ML estimates for materials that may not exist (not simulated directly).

Task: estimate the ML-r2SCAN meta-GGA result for Hf5 Si4 in P4$_1$2$_1$2.
Answer: F$_{vib}$(50 K) 39.3 meV per atom

Q: What does ML-r²SCAN+rVV10 give for Ba2 Bi1 Fe1 O1 in P2$_1$/m?
A: The F$_{vib}$(50 K) is 25.4 meV per atom.

Q: What does ML-r2SCAN meta-GGA give for Al2 K3 Nb3 O12 in P31m?
A: The F$_{vib}$(50 K) is 66.9 meV per atom.

Task: estimate the ML-r²SCAN+rVV10 result for Ge3 Mn1 Se8 in R$\bar{3}$m.
Answer: F$_{vib}$(50 K) 28.1 meV per atom